Formula & Space group & System & Theory & Result \\
\hline
La$_{5}$ZnPb$_{3}$ intermetallic & No. 193 & - & ML-r2SCAN & bare plasma frequency ω$_{pl}$ 1.8 eV \\
CaP (calcium phosphide) & No. 187 & Ca–P antisite pair, charge: 0 & ML-r2SCAN & antisite pair formation energy (nearby sites) 6.3 eV \\
C$_{7}$H$_{6}$BNO$_{3}$ & No. 14 & - & ML-PBEsol & bulk modulus 15 GPa \\
Al3 In2 Mn1 O12 Sc2 & No. 187 & - & ML-r2SCAN & hole effective mass m$_{p}$* 7 m₀ \\